A fitted model's guesses for materials that may not exist (not simulated directly).

* SrZr2TePt2 [#146]: ML-r2SCAN meta-GGA F_vib(1000 K) -470 meV atom⁻¹
* Sr2AsN3 [#64]: ML-r2SCAN meta-GGA hole effective mass along the c axis 1.7 mₑ
* Sn3NbC2 [#166]: ML-r2SCAN meta-GGA interband ε_2 at 3 eV 13
* Sr2MnPdO6 [#87]: ML-r2SCAN+U K 160 GPa
* Li10Be4Si4O17 [#215]: ML-HSE06 hybrid DFT refractive index n 1.58
* Mg2MnTiO6 [Fm-3m]: ML-r2SCAN+U Debye temperature θ_D 811 K
* Ba16In2Ga3Ir2Au4 [#157]: ML-r2SCAN meta-GGA minimum unscreened ħω_p over polarizations 1.2 eV
* CaTiTeO6 [#149]: ML-r2SCAN meta-GGA Debye temperature θ_D 498 K